Rough figures, taken from calculations and perturbed at random.

Method: approximate r²SCAN; property: shift of the VBO and CBO (In0.5Al0.5As − InP); structure: interfacial Sc occupying Al or In lattice sites in the In0.5Al0.5As/InP(001) heterostructure (at a coverage of 1.43 × 10¹⁴ atoms cm⁻²); value: -0.02 eV.
Evaluating the work of separation for Pca21 ZrO2(100) on Fd-3m Gd2Ti2O7(100) with approximate r²SCAN+rVV10 gives about 2.17 J/m^2.
Property: valence band offset (SrZrN2 relative to GdAlO3); system: rhombohedral SrZrN2(10-14) on an orthorhombic gadolinium aluminate (100) substrate (remark: 4f levels left out); approximate r²SCAN+rVV10 with HSE06 band edges value: about 2.67 eV.
The approximate r²SCAN+rVV10 with HSE06 band edges conduction band offset (InGaSb2 relative to AlInP2) for tetragonal InGaSb2(100) [zincblende (110)] on a tetragonal AlInP2(112) [zincblende (110)] substrate is -1.16 eV.
System: NiSi on N-terminated diamond(001) (remark: this method failed its lab check); functional: approximate r²SCAN with HSE06 band edges; electron barrier height: about 3.22 eV.
In approximate HSE, the transition level ε(2+/3+) measured from the VBM associated with O-site S complexed with O-site N in low quartz (silicon(IV) oxide) (remark: the host may rearrange around N_O–S_O(+3); N_O–S_O(+3) may not be converged; the host may rearrange around N_O–S_O(+2)) is about 0.7 eV.
